Estimated by a model fitted to DFT

m-hafnium oxide, pair made of N at an interstitial site and P on the Hf site by ML-hybrid DFT (HSE06) (remark: shallow levels aren't counted) -> (6+/4+) defect level above the top of the valence band 0.21 eV
diamond cubic silicon, pair made of a native Si interstitial and Ni at an interstitial site by estimated hybrid DFT (HSE06) (remark: shallow levels aren't counted) -> (2+/0) defect level above the top of the valence band 0.49 eV
monoclinic zirconia, pair made of a native Zr interstitial and P on the Zr site by ML-estimated hybrid DFT (HSE06) (remark: shallow levels aren't counted) -> (-/2-) defect level above the top of the valence band 5.02 eV
3C-silicon carbide, pair made of Sc on the C site and B on the C site by ML-estimated hybrid DFT (HSE06) (remark: shallow levels aren't counted) -> (+/0) defect level above the top of the valence band 0.99 eV
HfSiO4 [I41/amd], W on Hf's site next to Zn on Si's site by ML-predicted hybrid DFT (HSE06) (remark: shallow levels aren't counted) -> (2-/3-) defect level above the top of the valence band 6.34 eV